Machine-learning estimates for materials that may not exist (not first-principles results).

ML-r2SCAN+U+rVV10 run on NbV2RuO10 (Cmcm), (130) surface finished: VBM depth below vacuum = 7.6 eV
ML-r2SCAN run on CaFeIrO6 (#149), (11-22)-oriented surface finished: VBM depth below vacuum = 6.0 eV
ML-r2SCAN run on Hf6LaN9 (#148), (0001)-oriented surface finished: VBM depth below vacuum = 2.5 eV
ML-r2SCAN+rVV10 run on Bi2CuO6Ti (#14), (010)-oriented surface finished: VBM depth below vacuum = 5.8 eV
ML-r2SCAN+rVV10 run on Au7Fr8MnS24Si8 (#9), (010)-oriented surface finished: VBM depth below vacuum = 4.4 eV
ML-r2SCAN+U run on TaCdHgMoO6 (P-1), (201) surface finished: VBM depth below vacuum = 5.4 eV
ML-r2SCAN+rVV10 run on ordered Mg0.5Hg0.5Se0.5S0.5 (#156), (11-20)-oriented surface finished: VBM depth below vacuum = 5.8 eV
ML-r2SCAN+rVV10 run on F2O2Te (#14), (001)-oriented surface finished: VBM depth below vacuum = 9.8 eV
ML-r2SCAN+rVV10 run on Mg3Sb2 (#12), (011)-oriented surface finished: VBM depth below vacuum = 4.2 eV
ML-r2SCAN+rVV10 run on KO16Sn5 (#146), (0001)-oriented surface finished: VBM depth below vacuum = 6.2 eV
ML-r2SCAN+rVV10 run on BeCd4Te5 (#82), (210)-oriented surface finished: VBM depth below vacuum = 5.5 eV
ML-r2SCAN run on As2O7S (#4), (012)-oriented surface finished: VBM depth below vacuum = 8.7 eV
ML-r2SCAN run on Al3In2P3S3 (#25), (010)-oriented surface finished: VBM depth below vacuum = 6.2 eV
ML-r2SCAN run on O5PTa (#19), (010)-oriented surface finished: VBM depth below vacuum = 9.0 eV
ML-r2SCAN+rVV10 run on ISeY (#164), (0001)-oriented surface finished: VBM depth below vacuum = 6.4 eV
ML-r2SCAN run on CrHoO8TeY (#31), (110)-oriented surface (remark: 4f levels left out) finished: VBM depth below vacuum = 6.0 eV